Machine-learning estimates, not calculations

## SiC in F-43m, I migration by the vacancy mechanism, 3C, on Si's site, paired with a vacancy of Si, charge +1
ML-HSE06 results
migration barrier: 5.68 eV

## h-boron nitride in P6_3/mmc, #194, Sb_B-Sn_B associate
ML-estimated HSE06 results
complex binding energy (positive = bound) for Sb_B⁰ + Sn_B⁰ ⇌ (Sb_B–Sn_B)⁰: 0.55 eV

## α-quartz silica, Al_Si-V_Si associate
ML-HSE06 results
complex binding energy (positive = bound) for n-type limit, E_F = E_c: -2.17 eV

## CdTe (cadmium telluride) in F-43m, #216, migration of the Cu_Cd–V_Cd pair, zinc-blende, q = -2
surrogate r2SCAN results
migration barrier: 1.21 eV

## monoclinic ZrO2 in P21/c, Cu on Zr's site next to Sr on Zr's site
ML-HSE06 results
remark: shallow levels aren't counted
charge-state transition level (2-/-) referenced to the VBM: 1.71 eV

## C-type yttrium oxide, Hf_Y-Fe_i associate
surrogate HSE06 results
remark: shallow levels aren't counted
charge-state transition level (+/2+) referenced to the VBM: 3.42 eV

## WSe2 (tungsten diselenide) in P6_3/mmc, #194, interstitial Fe (Fe_i) diffusion, bulk 2H, q = +3
estimated r2SCAN results
migration barrier: 1.12 eV

## tetragonal SrTiO3 in I4/mcm, Al on Ti's site next to In on Ti's site
ML-predicted HSE06 results
complex binding energy (positive = bound) for neutral pair from neutral constituents: 0.32 eV

## HfSiO4 (hafnium silicate) in I4_1/amd, #141, Be_Si-S_O associate
estimated HSE06 results
complex binding energy (positive = bound) for neutral pair from neutral constituents: 3.79 eV

## wurtzite zinc oxide in P6_3mc, #186, V_Zn-Mn_i associate
estimated HSE06 results
remark: shallow levels aren't counted
charge-state transition level (+/2+) referenced to the VBM: 0.47 eV

## hexagonal gallium nitride, Mo_Ga-V_N associate
ML-estimated HSE06 results
remark: shallow levels aren't counted
charge-state transition level (-/0) referenced to the VBM: 2.95 eV

## α-quartz germanium dioxide in P3_121, #152, S_O-Zr_Ge associate
ML-estimated HSE06 results
remark: shallow levels aren't counted
charge-state transition level (0/+) referenced to the VBM: 2.01 eV

## cubic gallium antimonide, Ge_Ga-Sn_Ga associate
ML-predicted HSE06 results
complex binding energy (positive = bound) for neutral pair from neutral constituents: -0.22 eV

## c-silicon, substitutional vanadium impurity paired with an interstitial H atom
estimated HSE06 results
remark: shallow levels aren't counted
charge-state transition level (0/+) referenced to the VBM: 0.09 eV

## cubic scandium oxide, Mg_Sc-Cr_i associate
ML-predicted HSE06 results
complex binding energy (positive = bound) for Mg_Sc⁻ + Cr_i⁰ ⇌ (Mg_Sc–Cr_i)⁻: 0.35 eV

## HfO2 in Pca21, Mn on Hf's site next to Zr on Hf's site
ML-predicted HSE06 results
complex binding energy (positive = bound) for Mn_Hf²⁺ + Zr_Hf⁰ ⇌ (Mn_Hf–Zr_Hf)²⁺: -0.01 eV